Within ML-r2SCAN, iridium in platinum at 550 K is found to have a free energy of grain boundary segregation of 0.04 eV.
Within ML-r2SCAN, technetium in copper at 800 K is found to have a free energy of grain boundary segregation of -0.29 eV.
Within ML-r2SCAN, nitrogen in molybdenum at 600 K is found to have a free energy of grain boundary segregation of -2.15 eV.
Within ML-r2SCAN, zirconium in iridium at 550 K is found to have a free energy of grain boundary segregation of -0.78 eV.
rhenium in platinum at 650 K was studied in ML-r2SCAN, where its free energy of grain boundary segregation equals 0.00 eV.
Within ML-r2SCAN, scandium in ruthenium at 500 K is found to have a free energy of grain boundary segregation of -0.58 eV.
Within ML-r2SCAN, zinc in platinum at 550 K is found to have a free energy of grain boundary segregation of 0.01 eV.
sulfur in aluminum at 850 K was studied in ML-r2SCAN, where its free energy of grain boundary segregation equals -1.02 eV.
lanthanum in titanium at 800 K was studied in ML-r2SCAN, where its free energy of grain boundary segregation equals -0.42 eV.
W in Pd at 400 K was studied in ML-r2SCAN, where its free energy of grain boundary segregation equals -0.18 eV.
Within ML-r2SCAN, F in hcp Co at 450 K is found to have a free energy of grain boundary segregation of -1.16 eV.
fluorine in palladium at 800 K was studied in ML-r2SCAN, where its free energy of grain boundary segregation equals -0.67 eV.
Ge in hcp Co at 900 K was studied in ML-r2SCAN, where its free energy of grain boundary segregation equals -0.28 eV.
zinc in nickel at 550 K was studied in ML-r2SCAN, where its free energy of grain boundary segregation equals -0.17 eV.
Within ML-r2SCAN, hydrogen in cobalt at 450 K is found to have a free energy of grain boundary segregation of -0.24 eV.